Estimated by a model fitted to DFT

Formula; Method; Remark; Work of separation [J/m²]
trigonal MgCl2(0001)/trigonal BiPO4(10-10); ML-r²SCAN+rVV10; -; 0.15
tetragonal CoPt(101)/cubic ZnSe(111)B; ML-r²SCAN+rVV10; this method failed a lab check: work of separation; 1.31
fcc Ag(110)/tetragonal Nb5Si3(110); ML-r²SCAN+rVV10; -; 2.74
F-43m AlSb(110) on Fm-3m SrO(100); ML-r²SCAN+rVV10; -; 0.68
tetragonal Ti2N(110)/hexagonal Hf5Ge3(10-10); ML-r²SCAN+rVV10; -; 3.59
tetragonal Ta3B2(100)/fcc Th(100); ML-r²SCAN+rVV10; -; 3.24
trigonal Ti2O(0001)/cubic TiC(100); ML-r²SCAN+rVV10; -; 4.17
orthorhombic IrGe(011)/hexagonal WC(10-10); ML-r²SCAN+rVV10; -; 2.76
hexagonal WS2(0001)/α-Cr2O3(01-12); ML-r²SCAN+rVV10; -; 0.43
tetragonal CoPt(001)/tetragonal MnIr(101); ML-r²SCAN+rVV10; -; 4.62
hexagonal C(0001)/B2 HoMg(110); ML-r²SCAN+rVV10; -; 1.04
half-Heusler ThNiSn(110)/monoclinic SrAl4O7(001); ML-r²SCAN+rVV10; -; 1.86
cubic V3Si(100)/cubic OsSi(110); ML-r²SCAN+rVV10; this method failed a lab check: work of separation; 4.37
orthorhombic Y3Ge5(011)/cubic CeO2(110); ML-r²SCAN+rVV10; this method failed a lab check: work of separation; 1.9
orthorhombic YSi(001)/hexagonal NbB2(0001); ML-r²SCAN+rVV10; -; 3.22
cubic YSe(100)/cubic ScPt3(100); ML-r²SCAN+rVV10; -; 3.28